Output of a DFT surrogate for real and hypothetical materials (not calculations):

We ran ML-r²SCAN+rVV10 on ordered Mg0.25Cd0.5Zn0.25Te [#82] (absolute temperature 300 K) and found that its heat-capacity-weighted anharmonic linewidth-to-frequency ratio in percent is 1.52.